All values below are estimates from a machine-learned model of what the named method would give, not calculations or measurements. Some random noise has been added.

The ML-estimated r2SCAN+rVV10 data give the relaxed work of adhesion for Ru (0001) on α-cristobalite-type SiO2 (101) with 13.5 atoms of Cl per square nanometre where the two meet (remark: this method failed a lab check: a work of adhesion's change between two substrates) as about 0.63 J m⁻².
The ML-estimated r2SCAN+rVV10 prediction for the separation energy per unit area (after relaxation, impurity kept on the side that minimizes the energy) of Rh (001) in contact with polar orthorhombic hafnia-type HfO2 (100) across an interface containing 3.0 Cr atoms per square nanometre (remark: this method failed a lab check: a work of adhesion's change between two substrates) is about 2.0 J m⁻².
For the work of separation for the interface between Mo (110) and Mo-terminated Mo2B (001) containing Mg at 0.78 monolayer coverage (remark: this method has passed no lab check, and failed one on pairs that react), the ML-estimated r2SCAN+rVV10 value is 3.3 J m⁻².
With exchange and correlation described by ML-estimated DFT-HSE06, the capture energy (drop in energy on adding one neutral interstitial to the neutral cluster) for an interstitial O atom held at the vacancy-centred SiV cluster in Ge is 2.7 eV.
If you need the segregation energy (final minus initial energy as the dopant leaves the semiconductor interior for the best interface site) for interstitial Ti at the interface of Ge (110) with an overlayer of Gd3Si5 (remark: an idealized interface), ML-estimated DFT-r2SCAN gives -2.5 eV.
[ML-estimated DFT-HSE06] The binding energy for neutral defects (isolated defects minus complex) for Au on Ge's site next to interstitial F in zinc-blende SiGe (F-43m, an ordered alloy) is 1.1 eV.
Note on Sn(Ge)-Li(i) in zinc-blende GeSi (F-43m, alloy in an ordered configuration): complex binding energy (neutral pair from neutral constituents, isolated defects minus complex) with ML-estimated DFT-HSE06 is 0.3 eV.
Estimated binding energy (positive if they attract) (between neutral defects) for substitutional Bi on the O site neighboring substitutional Pt on the Sn site in α-SnO (ML-estimated DFT-HSE06): 2.35 eV.
Evaluating the association energy for neutral defects (energy released on pairing) for the Y–Ag complex (Y_Ge–Agᵢ) in zinc-blende Si₀.₅Ge₀.₅ (F4̄3m, an ordered alloy) with ML-estimated DFT-HSE06 gives 2.73 eV.
ML-estimated DFT-HSE06 puts the attachment energy (one extra neutral interstitial joining a neutral cluster, positive if bound) for a monovacancy with three Sn substituted in its first shell in diamond cubic Si (Fd-3m) after capturing an extra Pd atom between lattice sites at 2.1 eV.
Within the ML-estimated DFT-HSE06 approximation, the binding energy (positive if they attract) (between neutral defects) for substitutional Hf on the Si site next to an interstitial Al atom (Hf_{Si}–Alᵢ) in zinc-blende Si₀.₅Ge₀.₅ (ordered mixed crystal) takes the value about 3.1 eV.
For the work of separation (relaxed, with the impurity staying on whichever surface gives the lower energy) for the Ag (001)/CaF2 (111) stack with 3/4 ML of Cl between the layers (remark: this method failed a lab check: a work of adhesion's change between two substrates), the ML-estimated r2SCAN+rVV10 value is about 0.5 J m⁻².
For the impurity-modified work of separation for Fe (110)/NiGe (011) with 1.9 atoms of S per square nanometre between film and substrate (remark: not checked against measurements), the ML-estimated DFT-r2SCAN value is about 2.4 J m⁻².
Q: What is the ML-estimated DFT-HSE06 binding energy (energy released when two neutral defects form a neutral pair) for ML WS2 containing the F-on-S substitution and the Au adatom as nearest neighbours? A: 1.2 eV.
Our ML-estimated r2SCAN+rVV10 estimate of the relaxed adhesion energy (work per area to split the interface, minimized over which surface keeps the impurity) for Co (0001) on rutile-type TiO2 (100) with 8.6 B atoms per square nanometre where the two meet (remark: this method failed a lab check: a work of adhesion's change between two substrates) is 0.87 J m⁻².
